Estimated by a model fitted to DFT

formula, method, remark, work of separation [J/m²]
film of PdCoO₂ (011̄5) [R3̄m] on Ca₄P₂O (001) [I4/mmm], surrogate r²SCAN+rVV10, this method failed a lab check: work of separation, 2.25